Estimated by a model fitted to DFT

tetragonal Sn (110) grown on cubic DyH$_2$ (111) by ML-estimated r2SCAN+rVV10 → work of separation 1.3 J/m²
film of Mg (0001) on Ta-terminated TaN (10−11) (tungsten carbide type) by ML-estimated r2SCAN+rVV10 (remark: this method has passed no lab check, and failed one on pairs that react) → work of separation 2.6 J/m²
cubic Au (111) grown on rhombohedral Ti$_8$C$_5$ (01-12) by ML-estimated r2SCAN+rVV10 → work of separation 2.8 J/m²
tetragonal MoSi$_2$ (101) grown on trigonal Ti$_2$O (0001) by ML-estimated r2SCAN+rVV10 → work of separation 4.5 J/m²
hexagonal YSi$_2$ (10-11) grown on cubic ZrRh$_3$ (100) by ML-estimated r2SCAN+rVV10 → work of separation 4.6 J/m²
P-6m2 WC(10-10) on Cmcm Nb2B3(010) by ML-estimated r2SCAN+rVV10 → work of separation 5.1 J/m²
cubic RuAl (100) grown on cubic YbHg (111) by ML-estimated r2SCAN+rVV10 → work of separation 3.1 J/m²
trigonal Te (10-10) grown on orthorhombic Rb$_2$S$_3$ (100) by ML-estimated r2SCAN+rVV10 → work of separation 0.3 J/m²
orthorhombic NiB (010) grown on orthorhombic Sr$_3$P$_4$ (100) by ML-estimated r2SCAN+rVV10 (remark: this method failed a lab check: work of separation) → work of separation 1.8 J/m²
hexagonal Sr (0001) grown on tetragonal MnPd (110) by ML-estimated r2SCAN+rVV10 → work of separation 2.1 J/m²
orthorhombic TiB (101) grown on orthorhombic V$_3$B$_4$ (001) by ML-estimated r2SCAN+rVV10 → work of separation 4.8 J/m²
tetragonal CuMnAs (001) grown on orthorhombic Ge$_2$ON$_2$ (110) by ML-estimated r2SCAN+rVV10 (remark: this method failed a lab check: work of separation) → work of separation 2.1 J/m²
tetragonal Ba$_2$Nb$_5$O$_9$ (001) grown on cubic LuRh$_2$ (100) by ML-estimated r2SCAN+rVV10 → work of separation 2 J/m²
hexagonal ThNi$_2$ (0001) grown on W (111) [Im-3m] by ML-estimated r2SCAN+rVV10 → work of separation 5 J/m²
trigonal SnSe$_2$ (0001) grown on cubic MgSe (100) by ML-estimated r2SCAN+rVV10 → work of separation 0.3 J/m²
film of Ni (111) on rock salt-structured HfN (110) by ML-estimated r2SCAN+rVV10 (remark: this method has passed no lab check, and failed one on pairs that react) → work of separation 3.9 J/m²
film of Co (0001) on orthorhombic perovskite-structured CaTiO$_3$ (001) by ML-estimated r2SCAN+rVV10 (remark: this method failed a lab check: a work of adhesion's change between two substrates) → work of separation 1.2 J/m²
orthorhombic V$_2$C (110) grown on cubic TmMg (100) by ML-estimated r2SCAN+rVV10 → work of separation 3.5 J/m²
trigonal Sc$_2$C (0001) grown on rhombohedral PtCoO$_2$ (0001) by ML-estimated r2SCAN+rVV10 → work of separation 6.5 J/m²
cubic Nb$_3$Sn (100) grown on orthorhombic SrNbO$_3$ (101) by ML-estimated r2SCAN+rVV10 → work of separation 2.5 J/m²
Pm-3m CoAl(100) on Fm-3m Al(111) by ML-estimated r2SCAN+rVV10 → work of separation 5.7 J/m²
orthorhombic YSi (111) grown on hexagonal CdSe (10-10) by ML-estimated r2SCAN+rVV10 (remark: this method failed a lab check: work of separation) → work of separation 1 J/m²
cubic HfC (100) grown on orthorhombic Bi$_2$TeO$_6$ (010) by ML-estimated r2SCAN+rVV10 (remark: this method failed a lab check: work of separation) → work of separation 2.4 J/m²
orthorhombic Cu$_3$Al (021) grown on hexagonal MoN (10-11) by ML-estimated r2SCAN+rVV10 → work of separation 3 J/m²